{"compound": "Hf2Ti11Bi4P4", "space_group": "I4/mcm", "method": "ML-DFT-r2SCAN", "plasma frequency [eV]": 1.95}
{"compound": "BiAgTe", "space_group": "Pmn21, #31", "method": "ML-r2SCAN+rVV10", "plasma frequency [eV]": 2.86}
{"compound": "Cr2IrSe5", "space_group": "P-1, #2", "method": "ML-r2SCAN+rVV10", "plasma frequency [eV]": 1.10}
{"compound": "Ba3ScRhBi4", "space_group": "P1", "method": "ML-DFT-r2SCAN", "plasma frequency [eV]": 1.42}
{"compound": "W2FeRh9", "space_group": "P4/mmm", "method": "ML-DFT-r2SCAN", "plasma frequency [eV]": 4.35}
{"compound": "Au2P2Se6", "space_group": "C2/m, #12", "method": "ML-r2SCAN+rVV10", "plasma frequency [eV]": 1.41}
{"compound": "Mn6BiSb3Se3S", "space_group": "Cmmm, #65", "method": "ML-DFT-r2SCAN", "plasma frequency [eV]": 2.41}
{"compound": "CaRuIr2Ga4", "space_group": "R-3m, #166", "method": "ML-DFT-r2SCAN", "plasma frequency [eV]": 3.97}